The following values are all machine-learning estimates of the named functional's results, rather than calculations or measurements. Some random noise has been added.

For a system consisting of the P_Si substitutional defect sitting between the Sr5Ge3 film and the Si(110) surface (remark: an idealized interface), the ML-estimated r2SCAN segregation energy per dopant atom is about -1.68 eV.
In ML-estimated r2SCAN, the segregation energy per dopant atom associated with the SrSi/SiGe(110) interface with the Sn-on-Si substitution (remark: an idealized interface) is about -0.63 eV.
Next is one B atom in place of a host Si atom at the plane of contact between Cr3Si (A15) and Si(001) (remark: an idealized interface), where ML-estimated r2SCAN puts the interfacial dopant segregation energy at -1.01 eV.
Estimated segregation energy (best interface site versus semiconductor bulk, negative values favour pile-up) for Se on a host lattice site at the boundary between Si(110) and a film of ZrMo2 (remark: an idealized interface) (ML-estimated r2SCAN): -2.66 eV.
If ML-estimated r2SCAN is used for an extra S atom between lattice sites at the boundary between Si(110) and a film of AuZn (relaxed from COD 1510322) (remark: an idealized interface), the resulting segregation energy (final minus initial energy as the dopant leaves the semiconductor interior for the best interface site) is about -1.67 eV.
The value we adopt for the ML-estimated r2SCAN segregation energy (best interface site versus semiconductor bulk, negative values favour pile-up) of one F atom in an interstitial position placed at the Zr2Cu (relaxed from COD 1524981)-on-Si(111) interface (remark: an idealized interface) is -2.4 eV.
Here the segregation energy (minimum dopant energy over interface sites minus its energy within the semiconductor) for interstitial Al at the plane of contact between La and Si(111) (remark: an idealized interface) is given by ML-estimated r2SCAN as about -3.5 eV.
The short answer is that the ML-estimated r2SCAN segregation energy per atom (most stable interface position minus a position inside the semiconductor) for the Zn_Si substitutional defect at the interface between Co and Si(001) (remark: an idealized interface) is -2.68 eV.
For the dopant segregation energy (positive if the dopant prefers the semiconductor interior to every interface site) for the NbSi2/SiGe(001) heterointerface hosting a single B interstitial (remark: an idealized interface), the ML-estimated r2SCAN value is about -4.1 eV.
For the minimum segregation energy (interface minus semiconductor interior, at the most favourable site) of an interface between RhSi (FeSi type) and Ge(001) containing interstitial N (remark: an idealized interface), ML-estimated r2SCAN yields about -2.4 eV.
Note on the Se-on-Si substitution at the junction of Sb (arsenic type) and SiGe(110) (remark: an idealized interface): interfacial segregation energy with ML-estimated r2SCAN is about -1.7 eV.
Modelling an extra Na atom between lattice sites at the interface of Si(111) with an overlayer of ZrC (remark: an idealized interface) with ML-estimated r2SCAN, one finds that the segregation energy (minimum dopant energy over interface sites minus its energy within the semiconductor) is about -0.33 eV.
Property: segregation energy (energy change on moving the dopant from inside the semiconductor to its most stable interface site); system: the Te-on-Ge substitution at the boundary between Ge(110) and a film of GdSi (remark: an idealized interface); ML-estimated r2SCAN value: -3.95 eV.
This section concerns substitutional Si on the Ge site at the interface between Ca2In and Ge(110) (remark: an idealized interface), whose segregation energy per atom (most stable interface position minus a position inside the semiconductor) in ML-estimated r2SCAN is about 0.2 eV.
For P at a site normally held by Si located at the Si(001)/Nb3Rh boundary (remark: an idealized interface), we find the ML-estimated r2SCAN bulk-to-interface transfer energy (dopant energy at the best interface site minus that in the semiconductor) to be -0.25 eV.
The interface segregation energy (referenced to the dopant inside the semiconductor, negative if the best interface site attracts it) obtained with ML-estimated r2SCAN for an interstitial H atom sitting between the Zr film and the Ge(001) surface (remark: an idealized interface) is about -1.5 eV.
We report the ML-estimated r2SCAN segregation energy (best interface site versus semiconductor bulk, negative values favour pile-up) for an interface between Pd3B and Si(001) containing Al on the Si sublattice (remark: an idealized interface) as -2.0 eV.
